Surrogate-model predictions for possibly hypothetical materials

We ran ML-r²SCAN on Cu₂Sm₂Sr₄O₉ (P-4n2) (remark: 4f levels left out) and found that its predicted direct band gap deformation potential ∂Eg,dir/∂ln V is -0.56 eV. When Na₃SmB₂O₆ (P3) is calculated with ML-r²SCAN (remark: 4f levels left out), the predicted direct band gap deformation potential ∂Eg,dir/∂ln V is -5.44 eV. We ran ML-r²SCAN+rVV10 on C7I8CoTe7 (P3221) and found that its predicted direct band gap deformation potential ∂Eg,dir/∂ln V is 0.51 eV. We ran ML-r²SCAN on Be₃MgCsF₉ (P-6c2) and found that its predicted direct band gap deformation potential ∂Eg,dir/∂ln V is -4.35 eV. We ran ML-r²SCAN on rhombohedral LTP and found that its predicted direct band gap deformation potential ∂Eg,dir/∂ln V is -2.72 eV. We ran ML-r²SCAN+rVV10 on WSeS (R3m) and found that its predicted direct band gap deformation potential ∂Eg,dir/∂ln V is -0.04 eV. We ran ML-r²SCAN+rVV10 on C8H7MnN3OS2 (P-1) and found that its predicted direct band gap deformation potential ∂Eg,dir/∂ln V is 1.02 eV. When C₈H₁₀Mn₂F₄N₄O₂ (P2₁/c) is calculated with ML-r²SCAN+rVV10, the predicted direct band gap deformation potential ∂Eg,dir/∂ln V is 1.95 eV. When CoNa₃O₂ (C2) is calculated with ML-r²SCAN, the predicted direct band gap deformation potential ∂Eg,dir/∂ln V is -1.13 eV. When InCaF₄ (P1) is calculated with ML-r²SCAN, the predicted direct band gap deformation potential ∂Eg,dir/∂ln V is -2.61 eV. We ran ML-r²SCAN on GdSrKCs₃F₁₁ (C2/c) and found that its predicted direct band gap deformation potential ∂Eg,dir/∂ln V is 0.10 eV. When Ac2Cu2O2SeS (P4mm) is calculated with ML-r²SCAN, the predicted direct band gap deformation potential ∂Eg,dir/∂ln V is -1.40 eV. We ran ML-r²SCAN on Ti₄Zn₃SrO₁₂ (P-3m1) and found that its predicted direct band gap deformation potential ∂Eg,dir/∂ln V is -1.30 eV. We ran ML-r²SCAN+U+rVV10 on Ti₄Rb₄OI₁₂ (Cm) and found that its predicted direct band gap deformation potential ∂Eg,dir/∂ln V is 0.39 eV. When Li₂Si₃O₇ (lithium trisilicate) (P2₁/m) is calculated with ML-r²SCAN, the predicted direct band gap deformation potential ∂Eg,dir/∂ln V is -3.08 eV. We ran ML-r²SCAN+U on Cu₅Fr₂Si₃N₂O₁₈ (P-4) and found that its predicted direct band gap deformation potential ∂Eg,dir/∂ln V is -0.55 eV. We ran ML-r²SCAN on Ba3Sc2MoO9 (C2/m) and found that its predicted direct band gap deformation potential ∂Eg,dir/∂ln V is 0.46 eV. When Nd2Ni2Te2PbSeO15 (P23) is calculated with ML-r²SCAN+U (remark: 4f levels left out), the predicted direct band gap deformation potential ∂Eg,dir/∂ln V is -1.47 eV. When MnDy₃O₆ (R-3) is calculated with ML-r²SCAN+U (remark: 4f levels left out), the predicted direct band gap deformation potential ∂Eg,dir/∂ln V is 0.17 eV. When V₂TaMg₆O₁₁ (P2₁/c) is calculated with ML-r²SCAN+U, the predicted direct band gap deformation potential ∂Eg,dir/∂ln V is 1.00 eV. When C16H20Cs2MgN2O22 (P-1) is calculated with ML-r²SCAN+rVV10, the predicted direct band gap deformation potential ∂Eg,dir/∂ln V is 0.54 eV. We ran ML-r²SCAN+rVV10 on TiP₂S₈ (P-4n2) and found that its predicted direct band gap deformation potential ∂Eg,dir/∂ln V is 1.42 eV. We ran ML-r²SCAN on Cu₃ScRb₃CsF₁₃ (P6₃/mmc) and found that its predicted direct band gap deformation potential ∂Eg,dir/∂ln V is 0.84 eV. When Al₃DyCaO₇ (Cmm2) is calculated with ML-r²SCAN (remark: 4f levels left out), the predicted direct band gap deformation potential ∂Eg,dir/∂ln V is -3.16 eV. When VMn3O8 (R-3m) is calculated with ML-r²SCAN+U+rVV10, the predicted direct band gap deformation potential ∂Eg,dir/∂ln V is 0.67 eV. When Ge₄Te₃Se (C2/c) is calculated with ML-r²SCAN+rVV10, the predicted direct band gap deformation potential ∂Eg,dir/∂ln V is 3.69 eV. We ran ML-r²SCAN on Ba3Ca(CN2)N2 (Pnma) and found that its predicted direct band gap deformation potential ∂Eg,dir/∂ln V is -0.02 eV. When BaSrC₂O₆ (P321) is calculated with ML-r²SCAN, the predicted direct band gap deformation potential ∂Eg,dir/∂ln V is -1.21 eV. We ran ML-r²SCAN on SrV₂O₆ (strontium metavanadate) (C222) and found that its predicted direct band gap deformation potential ∂Eg,dir/∂ln V is 0.33 eV. When KNa5(O2)3 (Amm2) is calculated with ML-r²SCAN, the predicted direct band gap deformation potential ∂Eg,dir/∂ln V is -3.17 eV. We ran ML-r²SCAN+rVV10 on SnCl₄·3H₂O (P2₁/c) and found that its predicted direct band gap deformation potential ∂Eg,dir/∂ln V is -0.26 eV. We ran ML-r²SCAN+rVV10 on Tm₂GeTe₄ (P3m1) (remark: 4f levels left out) and found that its predicted direct band gap deformation potential ∂Eg,dir/∂ln V is 2.42 eV.